a-Al2O3-Y2O3-SiO2-Ta2O5 (molar ratio 30.3:22.1:36.1:11.5)
functional: an ML model of a learned potential
density: 4.30 g cm⁻³

a-Se52Ge24As24
functional: an ML model of a learned potential
density: 4.26 g cm⁻³

a-Se48As28Ge24
functional: an ML model of a learned potential
density: 4.32 g cm⁻³

a-Sb51Ge23Ga23As3
functional: an ML model of a learned potential
density: 5.39 g cm⁻³

a-SiO2-TiO2 (molar ratio 65:35)
functional: an ML model of a learned potential
density: 2.63 g cm⁻³

a-Te59As20Sb13Si8
functional: an ML model of a learned potential
density: 5.36 g cm⁻³

amorphous Ga30Si18Se52
functional: an ML model of a learned potential
density: 4.11 g cm⁻³

a-Al2O3-SiO2-MgO (molar ratio 30.7:53.6:15.7)
functional: an ML model of a learned potential
density: 2.57 g cm⁻³

a-MgO-SiO2 (molar ratio 69:31)
functional: an ML model of a learned potential
density: 2.81 g cm⁻³

a-Si0.95Ta0.05O1.65N0.25
functional: an ML model of a learned potential
density: 2.62 g cm⁻³

amorphous S50Y44La6 oxide
functional: an ML model of a learned potential
density: 4.05 g cm⁻³

amorphous Al77Si17Sc6 oxide
functional: an ML model of a learned potential
density: 2.86 g cm⁻³

a-Si0.82Y0.18O1.72N0.13
functional: an ML model of a learned potential
density: 2.78 g cm⁻³

a-SiO2-Y2O3-SrO-MgO (molar ratio 71.9:12.4:10.1:5.6)
functional: an ML model of a learned potential
density: 3.16 g cm⁻³

amorphous Ti53Sb47 oxynitride with 7% N
functional: an ML model of a learned potential
density: 4.69 g cm⁻³

amorphous Ge10As16Se74
functional: an ML model of a learned potential
density: 4.09 g cm⁻³

a-As66Sb30Si4
functional: an ML model of a learned potential
density: 5.19 g cm⁻³

amorphous Ge42Si6S52
functional: an ML model of a learned potential
density: 3.25 g cm⁻³

a-SiO2-MgO (molar ratio 97:3)
functional: an ML model of a learned potential
density: 2.19 g cm⁻³

a-SiO2-SrO (molar ratio 97:3)
functional: an ML model of a learned potential
density: 2.25 g cm⁻³

amorphous Si57Y43 oxide
functional: an ML model of a learned potential
density: 3.59 g cm⁻³

amorphous Si58Y31Au11 oxide
functional: an ML model of a learned potential
density: 3.53 g cm⁻³

a-SiO2-SrO (molar ratio 74:26)
functional: an ML model of a learned potential
density: 2.86 g cm⁻³

a-Se31Ge28S19Si16As6
functional: an ML model of a learned potential
density: 3.55 g cm⁻³

a-SrO-SiO2-Sc2O3 (molar ratio 64.4:24.4:11.1)
functional: an ML model of a learned potential
density: 3.97 g cm⁻³

a-Y2O3-SiO2-La2O3 (molar ratio 30.1:49.6:20.3)
functional: an ML model of a learned potential
density: 4.76 g cm⁻³

amorphous Ge20S17Si13Se50
functional: an ML model of a learned potential
density: 3.39 g cm⁻³

a-Se73Ge22Ga5
functional: an ML model of a learned potential
density: 4.01 g cm⁻³

a-Te54As16Si15Se15
functional: an ML model of a learned potential
density: 4.67 g cm⁻³

a-S49As45Ge6
functional: an ML model of a learned potential
density: 3.20 g cm⁻³

amorphous Sb39La34Ta27 oxide
functional: an ML model of a learned potential
density: 5.83 g cm⁻³

amorphous Ge73Sc27 oxide
functional: an ML model of a learned potential
density: 3.56 g cm⁻³